the BiIn3(112) surface (space group P4/mmm, no. 123) was studied in an ML model of the study of adsorption in HSE06+D4 (starting from r2SCAN's structures), where its H adsorption energy (HSE06+D4) equals 0.46 eV.
the Al5Sb5V29(11-20) surface (space group R3m, no. 160) was studied in ML-RPBE, where its H adsorption energy (RPBE) equals -0.95 eV.
The (010) surface of La4MgPt (space group C2/c) was studied in ML-r2SCAN meta-GGA, where its E_ads(H) from r2SCAN equals -0.94 eV.
the N3Ti2Y2(0001) surface (space group R-3m, no. 166) was studied in ML-RPBE, where its O adsorption energy (RPBE) equals -3.01 eV.
Within ML-RPBE, the KMn6Se2(001) surface (space group P4/mmm, no. 123) is found to have an OH adsorption energy using the revised PBE functional of Hammer, Hansen and Nørskov of -0.15 eV.
the BNTc2(110) surface (space group Fm-3m, no. 225) was studied in an ML model of the study of adsorption in HSE06+D4 (starting from r2SCAN+rVV10's structures), where its H adsorption energy (HSE06+D4) equals -0.91 eV.
the S5Sm2Th(010) surface (space group Pnma, no. 62) was studied in an ML model of the study of adsorption in HSE06 (starting from r2SCAN's structures), where its H adsorption energy (HSE06) equals 0.53 eV.
the BeCdSe2(112) surface (space group P-4m2, no. 115) was studied in an ML model of the study of adsorption in HSE06+D4 (starting from r2SCAN+rVV10's structures), where its O adsorption energy (HSE06+D4) equals 1.23 eV.
the CuMg11Y(10-1) surface (space group C2/m, no. 12) was studied in an ML model of the study of adsorption in HSE06 (starting from r2SCAN's structures), where its H adsorption energy (HSE06) equals -0.52 eV.
Within an ML model of the study of adsorption in HSE06 (starting from r2SCAN's structures), the (001) surface of Sr2Be2ThO6 (space group C2/m) is found to have a F adsorption energy (HSE06) of 1.20 eV.
the Cr2N9P2Th3(10-12) surface (space group P-31m, no. 162) was studied in an ML model of the study of adsorption in HSE06+D4 (starting from r2SCAN's structures), where its Cl adsorption energy (HSE06+D4) equals -2.18 eV.
the Pt2Te13(10-12) surface (space group P3, no. 143) was studied in ML-r2SCAN meta-GGA, where its E_ads(C) from r2SCAN equals 4.41 eV.
The (110) surface of In2Te2Se (space group Imm2) was studied in an ML model of the study of adsorption in HSE06+D4 (starting from r2SCAN+rVV10's structures), where its S adsorption energy (HSE06+D4) equals 0.23 eV.
the Ag2AuTi(001) surface (space group P2/m, no. 10) was studied in ML-r2SCAN meta-GGA, where its H2O adsorption energy using the regularized-restored SCAN (r²SCAN) functional equals -0.34 eV.
Within ML-RPBE, the MgPdSn4(001) surface (space group I4/mcm, no. 140) is found to have a N adsorption energy (RPBE) of 0.94 eV.
the Co2Ge5(100) surface (space group C2/c, no. 15) was studied in ML-r2SCAN meta-GGA, where its E_ads(F) from r2SCAN equals -0.50 eV.